Task: estimate the ML-r2SCAN+U and HSE06 result for Mg3Mn4Ga3PbO15 (P-1).
Answer: largest ω_LO among the polar modes 746 1/cm

Task: estimate the ML-DFT-r2SCAN result for PO2F (Cc).
Answer: largest ω_LO among the polar modes 1394 1/cm

Task: estimate the ML-r2SCAN+U and HSE06 result for MnVFe2F10 (P-1).
Answer: largest ω_LO among the polar modes 640 1/cm

Q: What does ML-DFT-r2SCAN give for Li₂ZnCO₄ (No. 7)?
A: The largest ω_LO among the polar modes is 1438 1/cm.

Q: What does ML-r2SCAN and r2SCAN+rVV10 give for CdAl₄As₄Se (No. 197)?
A: The largest ω_LO among the polar modes is 399 1/cm.

Task: estimate the ML-r2SCAN+U and HSE06 result for Ca₂CrO₄Cl (No. 12).
Answer: largest ω_LO among the polar modes 919 1/cm

Task: estimate the ML-r2SCAN and r2SCAN+rVV10 result for CdHg₂Se₃ (No. 44).
Answer: largest ω_LO among the polar modes 193 1/cm

Task: estimate the ML-r2SCAN+U and HSE06 result for Lu₂NiO₄ (No. 62).
Answer: largest ω_LO among the polar modes 696 1/cm

Q: What does ML-DFT-r2SCAN give for Ca3VBi3B6O19 (C2/c)?
A: The largest ω_LO among the polar modes is 1390 1/cm.

Task: estimate the ML-DFT-r2SCAN result for Fr₂TiTe₃O₁₂ (No. 166).
Answer: largest ω_LO among the polar modes 835 1/cm

Task: estimate the ML-DFT-r2SCAN result for Na₅UAl₇N₆O₇ (No. 87).
Answer: largest ω_LO among the polar modes 968 1/cm

Q: What does ML-r2SCAN+U and HSE06 give for Mn₂RuSbO₆ (No. 14)?
A: The largest ω_LO among the polar modes is 722 1/cm.

Q: What does ML-r2SCAN and HSE06 give for MnAl₂TeS₃ (No. 1)?
A: The largest ω_LO among the polar modes is 474 1/cm.

Task: estimate the ML-r2SCAN and r2SCAN+rVV10 result for Ba₅TeSe₄ (No. 87).
Answer: largest ω_LO among the polar modes 166 1/cm

Task: estimate the ML-DFT-r2SCAN result for LaGd2S2ClF4 (P4mm).
Answer: largest ω_LO among the polar modes 445 1/cm

Q: What does ML-r2SCAN+U and HSE06 give for SrCa₂Sn₃Ge₃O₁₂ (No. 74)?
A: The largest ω_LO among the polar modes is 771 1/cm.

Task: estimate the ML-r2SCAN+U and HSE06 result for Li2Mg2Ni2IrO8 (Cmm2).
Answer: largest ω_LO among the polar modes 724 1/cm

Q: What does ML-r2SCAN+U and HSE06 give for AgMnGaO₄ (No. 91)?
A: The largest ω_LO among the polar modes is 701 1/cm.

Q: What does ML-r2SCAN+rVV10 and r2SCAN give for Pr(BH₃)Cl₃ (No. 2)?
A: The largest ω_LO among the polar modes is 2559 1/cm.

Task: estimate the ML-r2SCAN and r2SCAN+rVV10 result for Be₂P₂S₆ (No. 148).
Answer: largest ω_LO among the polar modes 660 1/cm

Q: What does ML-r2SCAN+rVV10 and r2SCAN give for MgBeSe₂ (No. 31)?
A: The largest ω_LO among the polar modes is 526 1/cm.

Q: What does ML-r2SCAN and r2SCAN+rVV10 give for MgSr₂S₃ (No. 36)?
A: The largest ω_LO among the polar modes is 404 1/cm.

Q: What does ML-DFT-r2SCAN give for UO3 (Pna21)?
A: The largest ω_LO among the polar modes is 878 1/cm.

Q: What does ML-r2SCAN+U and HSE06 give for BaSP₂O₇ (No. 2)?
A: The largest ω_LO among the polar modes is 1348 1/cm.

Task: estimate the ML-DFT-r2SCAN result for Sr₂Sn₃O₈ (No. 12).
Answer: largest ω_LO among the polar modes 645 1/cm

Q: What does ML-DFT-r2SCAN give for YCaO₄ (No. 14)?
A: The largest ω_LO among the polar modes is 958 1/cm.

Task: estimate the ML-DFT-r2SCAN result for BeGaAlTiO6 (Cm).
Answer: largest ω_LO among the polar modes 978 1/cm

Task: estimate the ML-DFT-r2SCAN result for NaGaMo2O8 (P-3m1).
Answer: largest ω_LO among the polar modes 1017 1/cm

Task: estimate the ML-r2SCAN+rVV10 and r2SCAN result for Cu₃Sb₂Br₉ (No. 164).
Answer: largest ω_LO among the polar modes 217 1/cm

Q: What does ML-DFT-r2SCAN give for Ba2RaB6O12 (R-3c)?
A: The largest ω_LO among the polar modes is 1538 1/cm.

Q: What does ML-DFT-r2SCAN give for Ba₂YAg₅S₆ (No. 12)?
A: The largest ω_LO among the polar modes is 323 1/cm.

Task: estimate the ML-r2SCAN and r2SCAN+rVV10 result for Sr₅O₄Te (No. 36).
Answer: largest ω_LO among the polar modes 490 1/cm